# Learned estimates of DFT results for materials that may not exist (not first-principles results)

[ML-r²SCAN] amorphous Al49Hf26Y16Sr9 oxide (remark: a learned potential made the glass): static dielectric constant = 13.2